According to ML-HSE06 with spin–orbit coupling, the junction between In0.3125Ga0.6875As0.4375P0.5625 and Sn grown on Zn0.5625Mg0.4375S(001) (remark: this method failed a lab check) has a VBM of In0.3125Ga0.6875As0.4375P0.5625 relative to Sn of -0.81 eV. According to ML-HSE06 with spin–orbit coupling, the junction between InGaP (In fraction 0.9375) and InAsP (P fraction 0.9375) grown on InP(110) (remark: this method failed a lab check) has a VBM of In0.9375Ga0.0625P relative to InAs0.0625P0.9375 of -0.04 eV.